At the ML-DD-r2SCANH with spin-orbit coupling level, GdTiOF$_{5}$ [I4mm, #107] shows an excess of the least direct gap over the band gap by DD-r2SCANH of 0.020 eV.